Surrogate-model predictions

## hexagonal La2O3 [P-3m1], Br on O's site next to a vacancy of La
ML-estimated HSE results
remark: shallow levels aren't counted
(2-/4-) charge transition level above the VBM: 5.09 eV

## 4H-SiC, complex formed by substitutional As on the Si site and vanadium in an interstitial position
ML-predicted HSE results
E_bind (energy cost of separating the pair) for As(Si)^{+} + vanadium(i)^{-} -> (As(Si)-vanadium(i))^{0}: 0.85 eV

## beta-Ga2O3 [C2/m], C on O's site next to Te on O's site
ML-predicted HSE results
E_bind (energy cost of separating the pair) for C(O)^{0} + Te(O)^{0} -> (C(O)-Te(O))^{0}: 1 eV

## orthorhombic Hf1 O2 [Pca21, no. 29], complex formed by substitutional Br on the O site and substitutional F on the O site
ML-HSE results
E_bind (energy cost of separating the pair) for Br(O)^{-} + F(O)^{+} -> (Br(O)-F(O))^{0}: 0.51 eV

## wurtzite GaN, complex formed by substitutional Cu on the Ga site and vanadium in an interstitial position
ML-HSE results
E_bind (energy cost of separating the pair) for Cu(Ga)^{2-} + vanadium(i)^{+} -> (Cu(Ga)-vanadium(i))^{-}: 2.06 eV

## hexagonal BN, interstitial Nb (Nb(i)) diffusion, net charge 0
estimated HSE results
migration barrier: 0.32 eV

## Ge-I, complex formed by a substitutional Cl atom and a substitutional Zn atom
surrogate HSE results
E_bind (energy cost of separating the pair) for Cl(Ge)^{3+} + Zn(Ge)^{2-} -> (Cl(Ge)-Zn(Ge))^{+}: 2.33 eV

## diamond cubic Si [Fd-3m, no. 227], complex formed by a substitutional P atom and a Si interstitial
ML-predicted HSE results
remark: shallow levels aren't counted
(+/0) charge transition level above the VBM: 0.44 eV

## θ-Al2O3, interstitial Mn (Mn(i)) diffusion, singly positive
ML-predicted HSE results
migration barrier: 0.36 eV

## zinc blende BAs, interstitial Ta (Ta(i)) diffusion, net charge 0
ML-HSE results
migration barrier: 2.66 eV

## monoclinic ZrO2 [P21/c], Y on Zr's site next to interstitial Cl
surrogate HSE results
E_bind (energy cost of separating the pair) for Fermi level in the middle of the gap: 0.38 eV

## monoclinic ordered Hf0.5Zr0.5O2 [Pc, no. 7], complex formed by substitutional Be on the Zr site and substitutional Y on the Zr site, ordered alloy
surrogate HSE results
remark: shallow levels aren't counted
(+/0) charge transition level above the VBM: 0.8 eV

## rhombohedral LaAlO3, complex formed by substitutional Re on the Al site and an Al vacancy
ML-HSE results
remark: shallow levels aren't counted
(+/0) charge transition level above the VBM: 2.47 eV

## zinc-blende GaAs [F-43m], Zn on Ga's site next to interstitial Ni
ML-predicted HSE results
E_bind (energy cost of separating the pair) for Zn(Ga)^{-} + Ni(i)^{+} -> (Zn(Ga)-Ni(i))^{0}: 0.5 eV